Machine-learning estimates, not calculations

ML-predicted r²SCAN+rVV10 predicts that a film of CdI2-type PdTe₂(0001) on cubic InP(111)A (remark: this method failed a lab check: work of separation) has an interfacial work of separation of 0.9 J m-2.

ML-predicted r²SCAN+rVV10 gives a film of B1 NdSb(100) on cubic LaZn(111) an interfacial work of separation of 1.4 J m-2.

ML-predicted r²SCAN+rVV10 predicts that a film of tetragonal FePt(100) on cubic LaPt₂(110) has an interfacial work of separation of 3 J m-2.

ML-predicted r²SCAN+rVV10 predicts that Nb(110) bonded to W-terminated tungsten carbide-structured WC(0001) (remark: this method has passed no lab check, and failed one on pairs that react) has an interfacial work of separation of 5.2 J m-2.

ML-predicted r²SCAN+rVV10 gives Pa-3 SrN2O6(110) on P21/c Ba2TiO4(10-1) an interfacial work of separation of 0.8 J m-2.

ML-predicted r²SCAN+rVV10 predicts that Zr(0001) bonded to B-terminated aluminium diboride-structured VB₂(0001) (remark: this method has passed no lab check, and failed one on pairs that react) has an interfacial work of separation of 5.9 J m-2.

ML-predicted r²SCAN+rVV10 gives Cmm2 V2MoO8(010) on I4/mmm Th2N2Te(101) an interfacial work of separation of 1.9 J m-2.

ML-predicted r²SCAN+rVV10 predicts that a film of tetragonal Nb₃B₂(100) on hexagonal BeO(112̄0) (remark: this method failed a lab check: work of separation) has an interfacial work of separation of 1.6 J m-2.